Compound & Space group & Method & Estimated energy band gap [eV] \\
\hline
Y6Al9Ni2P6Pd7 & No. 164 & ML-r2SCAN meta-GGA & 0.00 \\
Pt4In3AlZr24 & No. 200 & ML-r2SCAN meta-GGA & 0.00 \\
Ag3InMn2F8 & No. 18 & ML-r²SCAN+U & 1.24 \\
Ta4Ge2CN & P-3m1 & ML-r2SCAN meta-GGA & 0.00 \\
Mo6Ca5Ba14S12O32 & No. 1 & ML-r2SCAN meta-GGA & 1.13 \\
WAg2O4 & No. 227 & ML-r2SCAN meta-GGA & 2.18 \\
KSc2AlSe5 & I4/mcm & ML-r2SCAN meta-GGA & 1.26 \\
TaHf3C4 & No. 65 & ML-r2SCAN meta-GGA & 0.00 \\